Machine-learning estimates, not calculations

* CaF2 (space group Fm-3m), Re on the Ca site beside Cl on the F site: ML-predicted HSE06 binding energy associated with Cl_F(0) + Re_Ca(-2) + e⁻ → Cl_F–Re_Ca(-3) 1.17 eV
* polar orthorhombic HfO2 (space group Pca21), extra, interstitial oxygen atom beside tungsten on the hafnium site: ML-estimated HSE06 fixed-charge binding energy for W_Hf(+2) + O_i(0) → W_Hf–O_i(+2) 0.06 eV
* c-Si, Pd on Si's site next to interstitial Si: ML-HSE06 binding energy (positive if they attract) (Pd_Si(0) + Si_i(+2) → Pd_Si–Si_i(+2)) 1.8 eV
* wurtzite GaN (space group P63mc), Li on Ga's site next to a vacancy of Ga: ML-predicted HSE06 binding energy at E_F = the conduction band's bottom -2.25 eV
* β-Ga2O3 (space group C2/m), nearest-neighbor pair of a silicon atom occupying a gallium site and a scandium atom occupying a gallium site: ML-predicted HSE06 neutral binding energy 0.07 eV
* rhombohedral LaAlO3 (space group R-3c), interstitial Cu atom immediately neighbouring F occupying one O site: surrogate HSE06 stabilization energy of the pair in F_O(+1) + Cu_i(+3) → F_O–Cu_i(+4) -0.47 eV
* rutile SnO2 (space group P42/mnm), Be_Sn-V_Sn pair: surrogate HSE06 equilibrium binding energy at the valence band's top 1.98 eV
* germanium, nearest-neighbor pair of interstitial hydrogen and a chlorine interstitial: ML-estimated HSE06 equilibrium binding energy at the conduction band's bottom 1.27 eV